Surrogate-model predictions

Q: What does ML-estimated r2SCAN+rVV10 give for a film of CuMnAs (100) (P4/nmm) on SrIn₂O₄ (101) (Pnma) (remark: this method failed a lab check: work of separation)?
A: The separation work is 1.36 J/m².

Task: estimate the ML-estimated r2SCAN+rVV10 result for a film of Tb (101̄0) (P6₃/mmc) on BaSrTi₂O₆ (110) (I4mm) [perovskite (100)] (remark: this method failed a lab check: work of separation).
Answer: separation work 2.64 J/m²

Task: estimate the ML-estimated r2SCAN+rVV10 result for P6/mmm YSi2(10-11) on Pm-3m NbIr3(110).
Answer: separation work 4.31 J/m²

Task: estimate the ML-estimated r2SCAN+rVV10 result for a film of AlB₂ (0001) (P6/mmm) on Li₂CeP₂ (0001) (P3̄m1) (remark: this method failed a lab check: work of separation).
Answer: separation work 0.57 J/m²